{"compound": "hexagonal Co(0001) deposited on AlTi4N3(0001)", "method": "ML-r2SCAN+rVV10", "remark": "this method failed a lab check", "work of separation [J/m²]": 5.2}
{"compound": "LaPb3(111) deposited on Xe(111)", "method": "ML-r2SCAN+rVV10", "remark": "this method failed a lab check", "work of separation [J/m²]": 0.2}
{"compound": "Cs2P3(111) deposited on Ge(110)", "method": "ML-r2SCAN+rVV10", "remark": "this method failed a lab check", "work of separation [J/m²]": 0.6}
{"compound": "P63/mmc Cr2AlC(0001) on P63mc ZnO(11-20)", "method": "ML-r2SCAN+rVV10", "remark": "this method failed a lab check", "work of separation [J/m²]": 2.9}
{"compound": "cubic C(110) deposited on TlCl(100), fit 2", "method": "ML-r2SCAN+rVV10", "remark": "this method failed a lab check", "work of separation [J/m²]": 0.3}
{"compound": "P-3m1 SiTe2(0001) on Pnma BaCu2Se2(100)", "method": "ML-r2SCAN+rVV10", "remark": "this method failed a lab check", "work of separation [J/m²]": 0.7}
{"compound": "NbTe4(100) deposited on BaSnO3(100)", "method": "ML-r2SCAN+rVV10", "remark": "this method failed a lab check", "work of separation [J/m²]": 0.4}
{"compound": "P63/mmc Mg(0001) on P41212 SiO2(100)", "method": "ML-r2SCAN+rVV10", "remark": "this method failed a lab check", "work of separation [J/m²]": 2.3}
{"compound": "Pt2Ge(10-11) deposited on NbC(100)", "method": "ML-r2SCAN+rVV10", "remark": "this method failed a lab check", "work of separation [J/m²]": 2.4}
{"compound": "Ti3Al(0001) deposited on KN3(112)", "method": "ML-r2SCAN+rVV10", "remark": "this method failed a lab check", "work of separation [J/m²]": 2.2}
{"compound": "LaSb5O12(10-14) deposited on LaBO3(100), fit 2", "method": "ML-r2SCAN+rVV10", "remark": "this method failed a lab check", "work of separation [J/m²]": 1.3}
{"compound": "Mg2NF(001) deposited on ZnAl2O4(111)", "method": "ML-r2SCAN+rVV10", "remark": "this method failed a lab check", "work of separation [J/m²]": 2.4}
{"compound": "Ac(111) deposited on Au(110)", "method": "ML-r2SCAN+rVV10", "remark": "this method failed a lab check", "work of separation [J/m²]": 3.2}
{"compound": "BaSnF6(10-10) deposited on PbBrF(001)", "method": "ML-r2SCAN+rVV10", "remark": "this method failed a lab check", "work of separation [J/m²]": 0.2}
{"compound": "TiN(100) deposited on YAg(100)", "method": "ML-r2SCAN+rVV10", "remark": "this method failed a lab check", "work of separation [J/m²]": 2.0}
{"compound": "Li(110) deposited on BiCuS2(001)", "method": "ML-r2SCAN+rVV10", "remark": "this method failed a lab check", "work of separation [J/m²]": 2.2}
{"compound": "Fm-3m CoSi2(110) on Fm-3m Al(100)", "method": "ML-r2SCAN+rVV10", "remark": "this method failed a lab check", "work of separation [J/m²]": 2.8}
{"compound": "TcP3(100) deposited on PbCl2(001)", "method": "ML-r2SCAN+rVV10", "remark": "this method failed a lab check", "work of separation [J/m²]": 0.5}
{"compound": "HfC(100) deposited on Mg(0001)", "method": "ML-r2SCAN+rVV10", "remark": "this method failed a lab check", "work of separation [J/m²]": 1.6}
{"compound": "Li(100) deposited on SiC(110) [F-43m]", "method": "ML-r2SCAN+rVV10", "remark": "this method failed a lab check", "work of separation [J/m²]": 2.3}
{"compound": "CoSb2(101) [I4/mcm] deposited on Ba3P2O8(0001)", "method": "ML-r2SCAN+rVV10", "remark": "this method failed a lab check", "work of separation [J/m²]": 0.4}
{"compound": "Ca3PN(100) deposited on Ag(100)", "method": "ML-r2SCAN+rVV10", "remark": "this method failed a lab check", "work of separation [J/m²]": 1.4}
{"compound": "HfH2(101) deposited on Sr3BiN(110)", "method": "ML-r2SCAN+rVV10", "remark": "this method failed a lab check", "work of separation [J/m²]": 0.6}
{"compound": "NaN3(01-12) deposited on K3AuO(110)", "method": "ML-r2SCAN+rVV10", "remark": "this method failed a lab check", "work of separation [J/m²]": 0.3}
{"compound": "cubic C(100) deposited on orthorhombic BeP2(100)", "method": "ML-r2SCAN+rVV10", "remark": "this method failed a lab check", "work of separation [J/m²]": 3.0}
{"compound": "Gd2BiO2(103) deposited on PtCoO2(0001), fit 2", "method": "ML-r2SCAN+rVV10", "remark": "this method failed a lab check", "work of separation [J/m²]": 3.4}
{"compound": "ZrC(100) deposited on PmPo(100)", "method": "ML-r2SCAN+rVV10", "remark": "this method failed a lab check", "work of separation [J/m²]": 1.3}
{"compound": "P42/mnm RuO2(110) on Fm-3m NdTe(100)", "method": "ML-r2SCAN+rVV10", "remark": "this method failed a lab check", "work of separation [J/m²]": 3.0}
{"compound": "Ba3V2O8(0001) deposited on SnNb2O6(100)", "method": "ML-r2SCAN+rVV10", "remark": "this method failed a lab check", "work of separation [J/m²]": 0.7}
{"compound": "Fm-3m Mg2Ge(110) on Fm-3m CaF2(110)", "method": "ML-r2SCAN+rVV10", "remark": "this method failed a lab check", "work of separation [J/m²]": 0.9}
{"compound": "YNi2(110) deposited on BiNbO4(010)", "method": "ML-r2SCAN+rVV10", "remark": "this method failed a lab check", "work of separation [J/m²]": 3.2}
{"compound": "P213 RhSi(111) on Fm-3m Pt(111)", "method": "ML-r2SCAN+rVV10", "remark": "this method failed a lab check", "work of separation [J/m²]": 4.1}